Estimated by a model fitted to DFT

ZrSiO4 (I41/amd), As on O's site next to interstitial H by ML-predicted HSE06 => binding energy (positive if they attract) (As_O(+5) + H_i(+1) → As_O–H_i(+6)) -1.04 eV
wurtzite BeO, Mo_Be-Mo_Be pair by ML-predicted HSE06 => binding energy evaluated at mid-gap 0.34 eV
4H-SiC, vacancy of Si next to interstitial Mn by ML-HSE06 => complex binding energy, v_Si(0) + Mn_i(+2) → v_Si–Mn_i(+2) 3.66 eV
HfZrO4 (Pc), single Cr interstitial directly beside Sc occupying one Hf site, an ordered alloy by ML-estimated HSE06 => reaction energy gain for Sc_Hf(-1) + Cr_i(+4) → Sc_Hf–Cr_i(+3) 1.24 eV
β-Si3N4, interstitial Fe atom immediately neighbouring Nb occupying one Si site by ML-predicted HSE06 => binding energy for E_F pinned at the conduction band's bottom 0.82 eV
Si2N2O (Cmc21), one H atom in an interstitial position with Cl occupying one N site as its nearest neighbour by estimated HSE06 => binding energy (positive if they attract) (Fermi level at mid-gap) 2.17 eV
quartz-type GeO2, 1NN complex of Mg at a site normally held by Ge with a single B atom replacing Ge by ML-predicted HSE06 => binding energy (attraction positive) for B_Ge(0) + Mg_Ge(+1) → B_Ge–Mg_Ge(+1) 1.82 eV
wurtzite AlN, Hf on Al's site next to interstitial K by ML-HSE06 => association energy for Hf_Al(+1) + K_i(+1) → Hf_Al–K_i(+2) -0.37 eV
alpha-quartz SiO2 (P3221), Li interstitial directly beside the C-on-O substitution by ML-HSE06 => pair binding energy (C_O(0) + Li_i(+1) → C_O–Li_i(+1)) -0.04 eV
monoclinic ZrO2, 1NN complex of F on the O sublattice with P at a site normally held by O by ML-predicted HSE06 => binding energy of the pair in charge state +2 0.14 eV
InGaZnO4 (P2/m), Y_Zn-V_O pair, an ordered alloy by ML-estimated HSE06 => binding energy for E_F pinned at mid-gap -0.7 eV
monoclinic HfO2, Si on Hf's site next to interstitial K by ML-HSE06 => binding energy (positive if they attract) (Fermi level at mid-gap) 0.9 eV
bulk 2H-WS2, Be on W's site next to In on W's site by surrogate HSE06 => binding energy (attraction positive) for Be_W(-1) + In_W(-2) → Be_W–In_W(-3) -0.25 eV
wurtzite GaN, Si on N's site next to interstitial Cl by ML-estimated HSE06 => binding energy of the +1 complex 1.16 eV
zinc-blende InP, N on P's site next to interstitial F by ML-estimated HSE06 => binding energy (positive if they attract) (between neutral defects) 0.45 eV
β-Ga2O3 (C2/m), C_O substitution paired with substitutional phosphorus on the gallium sublattice by surrogate HSE06 => binding energy of the pair in charge state 0 2.62 eV
α-Al2O3 (R-3c), substitutional C on the O sublattice paired with a Fe interstitial by ML-predicted HSE06 => binding energy of the -2 complex 0.85 eV
A-type La2O3, C_O substitution next to substitutional K on the La sublattice by ML-predicted HSE06 => charge-conserving binding energy for C_O(-1) + K_La(-2) → C_O–K_La(-3) -0.3 eV
cubic GaAs, Ge at a site normally held by Ga directly beside N on the As sublattice by estimated HSE06 => binding energy of the complex formed via Ge_Ga(+1) + N_As(0) + e⁻ → Ge_Ga–N_As(0) 0.06 eV
bixbyite In2O3 (Ia-3), interstitial oxygen beside lutetium replacing an indium atom by surrogate HSE06 => binding energy of the pair in charge state -2 0.47 eV
diamond cubic Si, zinc on the silicon site next to an extra, interstitial chlorine atom by ML-estimated HSE06 => binding energy at E_F = the conduction band's bottom 1.44 eV
hafnon, HfSiO4, nearest-neighbor pair of substitutional aluminum on the silicon sublattice and silver on the silicon site by ML-estimated HSE06 => pair binding energy for a Fermi level at the valence band's top 0.36 eV
BN (F-43m), Y_B substitution next to an O_i interstitial by estimated HSE06 => equilibrium binding energy at the conduction band's bottom 1.55 eV
2H-MoS2 (P63/mmc), complex of a vacancy on the molybdenum site and an extra, interstitial chlorine atom by ML-predicted HSE06 => complex binding energy, v_Mo(-2) + Cl_i(+1) → v_Mo–Cl_i(-1) 2.49 eV
3C-GaP, F_P substitutional defect in the first coordination shell of substitutional W on the Ga site by surrogate HSE06 => association energy for F_P(0) + W_Ga(0) → F_P–W_Ga(0) 1.23 eV
bixbyite Y2O3, one Ga atom in place of a host Y atom paired with substitutional S on the O site at nearest-neighbour distance by estimated HSE06 => energy lowering upon pairing, Ga_Y(-2) + S_O(0) → Ga_Y–S_O(-2) 1.13 eV
cuprite (Cu2O), F_O-Mn_Cu complex by ML-predicted HSE06 => binding energy of the pair in charge state 0 0.97 eV
In0.5Ga0.5As, with In and Ga in alternate (001) planes (the real alloy is mostly random), complex of a Sb_Ga substitution and Si substituting for In by ML-predicted HSE06 => reaction energy gain for Sb_Ga(+2) + Si_In(+1) → Sb_Ga–Si_In(+3) -0.55 eV
rhombohedral LaAlO3 (R-3c), nearest-neighbour configuration of the Ti_Al substitutional defect and the Cl interstitial by estimated HSE06 => binding energy, neutral complex from neutral partners 1.43 eV
zinc-blende AlAs (F-43m), N interstitial paired with an interstitial F atom at nearest-neighbour distance by estimated HSE06 => binding energy (positive if they attract) (Fermi level at the valence band's top) 0.44 eV
C (Fd-3m), interstitial Li and As occupying one C site on neighbouring sites by ML-estimated HSE06 => fixed-charge binding energy (q = 0) 3.27 eV
germanium, substitutional Sr on the Ge sublattice paired with Te substituting for Ge by ML-HSE06 => binding energy with pair and constituents neutral 2.35 eV